Wherever a method is named below, the value is a machine-learned estimate of what it would give, not a calculation or measurement. Some random noise has been added.

Method: ML-estimated HSE06; property: neutral-pair binding energy; structure: the nearest-neighbour pair of a single W interstitial and substitutional La on the Si site in Si; value: about 2.46 eV.
For reference, the ML-estimated HSE06 pair binding energy (neutral charge states, negative if unbound) for the Zn-on-Si substitution directly beside the S_i defect in SiGe, ordered as zinc blende (the real alloy is random) is 1.29 eV.
The ML-estimated HSE06 number for the pair stabilization energy (energy saved by combining two neutral defects into a neutral complex) of a pair of adjacent defects in silicon comprising one Cu atom in place of a host Si atom and Cd substituting for Si is about 1.40 eV.
Applied to the nearest-neighbour configuration of P occupying one Si site and Pt on the Si sublattice in SiGe (F-43m) (remark: all defects neutral), ML-estimated HSE06 gives the binding energy as about 1.30 eV.
The ML-estimated HSE06 incremental interstitial binding energy for the vacancy-dopant cluster S4V in Si with interstitial Ti attached (remark: all defects neutral) is about 0.97 eV.
ML-estimated HSE06 puts the binding energy (drop in energy from two distant neutral defects to one neutral pair) for a defect pair in Ge with substitutional Fe on the Ge site next to Li substituting for Ge at 1.2 eV.
Within the ML-estimated HSE06 approximation, the complex binding energy (sum of the two neutral formation energies minus that of the neutral pair) for the Ti_Ge substitutional defect next to one Cu atom in an interstitial position in germanium takes the value about 0.9 eV.
For the W_Si substitutional defect with one vanadium atom in an interstitial position as its nearest neighbour in SiGe (F-43m), ML-estimated HSE06 gives the pairing energy (isolated neutral defects minus neutral pair, positive if bound) as 2.4 eV.
Here the incremental binding energy (separate cluster and interstitial minus the combined complex, all neutral) for a dopant-vacancy complex of composition Mg3V in silicon with the Zr_i defect attached is given by ML-estimated HSE06 as 2.0 eV.
Modelling a pair of adjacent defects in Ge comprising substitutional Br and an interstitial vanadium atom with ML-estimated HSE06, one finds that the binding energy (cost of moving the two defects far apart, all species neutral) is 2.5 eV.
Using ML-estimated HSE06, we find that the binding energy (energy released when two neutral defects form a neutral pair) for Re occupying one Ge site and B on the Si sublattice in adjacent positions in the SiGe lattice is 0.4 eV.
For Ta on the Si sublattice paired with a single Mn atom replacing Ge at nearest-neighbour distance in SiGe, ordered as zinc blende (the real alloy is random), we find the ML-estimated HSE06 neutral-pair binding energy to be 2.6 eV.
System: a single O interstitial held at the Mg3V complex in germanium; functional: ML-estimated HSE06; capture energy (drop in energy on adding one neutral interstitial to the neutral cluster): 3.7 eV.
This section concerns substitutional Cu on the Si site paired with the Ta_i defect at nearest-neighbour distance in SiGe, ordered as zinc blende (the real alloy is random) (remark: all defects neutral), whose defect-pair binding energy in ML-estimated HSE06 is about 2.3 eV.
Turning to the 1NN complex of an extra F atom between lattice sites with substitutional Co on the Ge site in germanium, the ML-estimated HSE06 defect binding energy (pair and separate parts all uncharged, positive means bound) amounts to about 1.7 eV.
The short answer is that the ML-estimated HSE06 trap binding energy (last interstitial only, all species neutral, positive if trapped) for an interstitial Ru atom bound to the vacancy-dopant cluster Sb3V in silicon is about 1.96 eV.
